| formula | symmetry | method | position of the reflectivity dip [nm] |
|---|---|---|---|
| HfAuGe2 | P21/m | ML-r2SCAN meta-GGA | 494 |
| tetragonal Al5CaRhSr2Y4 | P4mm | ML-r2SCAN meta-GGA | 470 |
| MgPd4Ga2 | R-3m | ML-r2SCAN meta-GGA | 439 |
| monoclinic C4Hf2MoTa | P2/m | ML-r2SCAN meta-GGA | 460 |
| tetragonal NiRhV4 | P4/mmm | ML-r2SCAN meta-GGA | 450 |
| tetragonal Ag15Mg4Se | P4/mmm | ML-r2SCAN meta-GGA | 436 |
| trigonal CoCu4Fe3Pd4Rh12 | P-31m | ML-r2SCAN meta-GGA | 473 |
| tetragonal InPd2Sc3 | P4/mmm | ML-r2SCAN meta-GGA | 423 |
| monoclinic ordered YScAl0.875Ga0.125 | P2/m | ML-r2SCAN meta-GGA | 458 |
| orthorhombic Ga2MgNi | Cmcm | ML-r2SCAN meta-GGA | 515 |
| trigonal Mo4Pt2Ta3Ti4V4 | P-3m1 | ML-r2SCAN meta-GGA | 431 |
| MgPdAgZn | F-43m | ML-r2SCAN meta-GGA | 448 |
| tetragonal Ag9Cl22CrK3Tl2 | I-42m | ML-r2SCAN+U+rVV10 | 569 |
| Mg4Al2ReSi4Ir2 | I4/mmm | ML-r2SCAN meta-GGA | 517 |
| tetragonal CuPt7 | I4mm | ML-r2SCAN meta-GGA | 461 |
| orthorhombic Pt2SiTi | Pnma | ML-r2SCAN meta-GGA | 538 |
| tetragonal CaCuGa6 | P4/mmm | ML-r2SCAN meta-GGA | 664 |
| tetragonal AlCoNiRuY | I4/mcm | ML-r2SCAN meta-GGA | 464 |
| cubic Co3RuZr2 | Fm-3m | ML-r2SCAN meta-GGA | 489 |
| orthorhombic Ca15Pd4Pt8 | Pmmm | ML-r2SCAN meta-GGA | 456 |
| tetragonal La2NiPd4PtRh | P4/mmm | ML-r2SCAN meta-GGA | 511 |
| orthorhombic Mg6NiPd4 | Immm | ML-r2SCAN meta-GGA | 459 |
| rhombohedral Co15Cu2Hf | R3m | ML-r2SCAN meta-GGA | 482 |
| hexagonal GaRu3 | P6_3/mmc | ML-r2SCAN meta-GGA | 546 |